# Learned estimates of DFT results for real and hypothetical materials (not calculations)

We ran ML-r²SCAN+rVV10 with HSE06 band edges on a Fe-for-Zn substitution (Fe_Zn) in Zn3TeSe2 (Cc, monoclinic) (remark: further charges may be stable) and found that its transition level above valence band (0/-1) is 2.1 eV.

We ran ML-DFT-r2SCAN on a film of palladium ditelluride on indium phosphide (001) and found that its interface energy is 0.6 J/m².

We ran ML-r²SCAN+U on Sc2Mo3O12 (P-4n2) and found that its energy of formation is -2.6 eV/atom.

When iron fluoride (FeF3) (Fd-3m, cubic) is calculated with ML-DFT-HSE06, the electronic permittivity is 2.3.

When Ni(001) on Mo2B(101) (CuAl2 structure) is calculated with ML-r²SCAN+rVV10 (remark: this method failed a lab check), the work of separation is 4.9 J/m².

When a neutral C vacancy in Co6GePC2 (Pm-3m) (C-rich) is calculated with ML-DFT-r2SCAN, the defect formation energy is -0.8 eV.

When PbTiO3/CaSn0.5Ge0.5O3 on LSAT(001) is calculated with an ML model of a dielectric-dependent hybrid + spin-orbit coupling (remark: this method failed a lab check), the electron barrier from the first layer into the second is 0.7 eV.

We ran ML-DFT-r2SCAN on a film of AlMo on a-HfSiO4 (remark: a learned potential made the glass) and found that its unrelaxed work of separation is 1.2 J/m².

We ran ML-r²SCAN with HSE06 band edges on Nb3Pb on AlGaN2(000-1) (remark: this method failed a lab check) and found that its electron barrier is 1.9 eV.

When glassy Si0.79La0.16Ta0.05O1.945 is calculated with ML-DFT-r2SCAN (remark: a learned potential made the glass), the formation energy is -3.0 eV/atom.

When 1L-α-In2Se3 (tetrahedral indium down) in contact with nickel disilicide (110) is calculated with ML-r²SCAN+rVV10, the unrelaxed work of separation is 0.3 J/m².

We ran ML-r²SCAN+rVV10 with HSE06 band edges on a Zr-for-In substitution (Zr_In) in Ba4In2Te2Se5 (P4/mbm, tetragonal) (optimal growth conditions for forming the defect) (remark: further charges may be stable) and found that its formation energy with Fermi level in mid gap is 1.0 eV.

When intermetallic Mg4PdPt3 (R-3m, rhombohedral) is calculated with ML-DFT-r2SCAN, the bulk modulus is 127 GPa.

We ran ML-RPBE on the (116) surface plane of Zr2Tl2GeBi2Te3 (I-4m2, tetragonal) and found that its adsorption energy of H by RPBE is 0.0 eV.

We ran ML-r²SCAN+rVV10 on glassy Bi32Nb18S50 (remark: a learned potential made the glass) and found that its Young's modulus is 36 GPa.

We ran ML-r²SCAN+U on bismuth iron bromide (Bi2FeBr8) (P1, triclinic) and found that its predicted band gap is 2.5 eV.

When the (100) surface plane of tantalum silver telluride (Ta2AgTe6) (C2/m, monoclinic) is calculated with ML-r²SCAN+rVV10, the work function is 5.0 eV.

When the (001) surface plane of hafnium tantalum germanide (HfTaGe) (Pm, monoclinic) is calculated with ML-DFT-r2SCAN, the surface energy is 2.3 J/m2.

When RhNb3(PO4)6 (R3) is calculated with ML-DFT-r2SCAN, the bulk modulus is 65 GPa.

We ran ML-r²SCAN+rVV10 with HSE06 band edges on orthorhombic perovskite SRO(100) on a hexagonal aluminum nitride (11-20) substrate (remark: this method failed a lab check) and found that its electron barrier is 3.8 eV.

When intermetallic Y2Pd4GaAl3 (P-4m2, tetragonal) is calculated with ML-DFT-r2SCAN, the bulk modulus is 116 GPa.

We ran ML-HSE06+D3 on intermetallic Pt4Ag3 (Pnma, orthorhombic) and found that its predicted band gap is 0.0 eV.

We ran ML-r²SCAN+rVV10 on cesium lanthanum yttrium telluride (Cs3LaY2Te6) (C2/m, monoclinic) and found that its mean electron mass is 0.5 m_e.

When GeAtCl (P1) is calculated with ML-DFT-r2SCAN, the electronic permittivity by r2SCAN is 5.8.